Surrogate-model predictions

- polar orthorhombic HfO2, single H interstitial paired with the Re_Hf substitutional defect at nearest-neighbour distance: ML-predicted HSE06 reaction energy gain for Re_Hf(-5) + H_i(-1) → Re_Hf–H_i(-6) -0.14 eV